Values estimated by a neural network for known or invented materials (not calculations):

ML-r²SCAN predicts that tetragonal Si4V6ZnZr5 (space group P4/mmm) has a magnetic moment of 0.001 μB/atom.

ML-r²SCAN+rVV10 gives W(110) on KCl(110) (rock salt structure) (remark: this method failed a lab check) a work of adhesion (at most twice the metal's surface energy) of 0.58 J/m².

ML-r²SCAN+SOC predicts that triclinic GeK2Na2O4 (space group P-1) has a r2SCAN gap with the coupling of 3.53 eV.

ML-r²SCAN gives tetragonal Ga3La2Pt4Sb (space group P-4m2) a reflectance (633 nm) of 57.3 %.

ML-r²SCAN gives tetragonal Cr4GaOSc2Si9 (space group P4/mmm) a rms Fermi velocity of 2.97 ×10⁵ m/s.

ML-HSE06 gives the (213) face of tetragonal H5K3Mg (space group I4/mcm) (from the bulk band edges) an electron affinity of 0.00 eV.

ML-r²SCAN+rVV10 predicts that orthorhombic HgMg2P8Sn4Zn (space group Fmm2) has a longitudinal sound speed of 4.97 km/s.

ML-r²SCAN predicts that tetragonal CrFe2Pt (space group P4/mmm) has a resistivity times mean free path of 14.8 ×10⁻¹⁶ Ω m².

ML-r²SCAN predicts that tetragonal Au5CaSc4 (space group P4/mmm) has a reflectance (650 nm) of 52.9 %.

ML-r²SCAN gives orthorhombic CuIr2Sr2 (space group Immm) a states at the Fermi level of 0.367 per eV per atom.

ML-r²SCAN predicts that orthorhombic FeHoSn (space group Pnma) has a lowest plasmon of 14.9 eV.

ML-r²SCAN+rVV10 predicts that monoclinic Cd4MnTe5 (space group Cm) has an elastic constant (C12) of 31 GPa.

ML-r²SCAN gives Cu2ZnGeO4 (space group I-4) a birefringence of 0.043.

ML-HSE06+SOC gives the interface of In0.875Ga0.125As with In0.875Al0.125As0.1875P0.8125 (substrate: GaAs(110)) an estimated first layer's gap of 0.381 eV.

ML-r²SCAN gives Ti6CoOs (space group I4/mmm) a least unscreened plasma energy over polarisations of 2.73 eV.

ML-r²SCAN shifted to the HSE06 gap gives Sr4HfTi3O12 (space group I4mm) a refractive index at 589 nm (across c) of 2.21.

ML-r²SCAN gives LaRu2Al4P (space group Pmm2) a wavelength (dip in reflectance) of 472 nm.

ML-r²SCAN gives tetragonal Al5Pt4Ti (space group P4/mmm) a vibrational free energy (600 K) of -144 meV/atom.

ML-r²SCAN gives monoclinic GaH3Hf20KTe9Y2 (space group C2) a states at Fermi level of 0.425 per eV per atom.

ML-r²SCAN gives hexagonal MnSb2Zr6 (space group P-62m) a size of the spin polarisation at Fermi level of 0.5 %.

ML-r²SCAN predicts that tetragonal Ca5Cu4Sn4Tm3Zn4 (space group P4mm) has an elastic constant (C12) of 39 GPa.

ML-r²SCAN gives Nb4MnRh5 (space group P4/mmm) a Debye temperature of 373 K.

ML-r²SCAN+rVV10 predicts that rhombohedral InLuN2 (space group R-3m) has an electron density of states mass of 0.267 m_e.

ML-r²SCAN gives trigonal Ag2AlGaO4 (space group P-3m1) a vibrational free energy (200 K) of 54.8 meV/atom.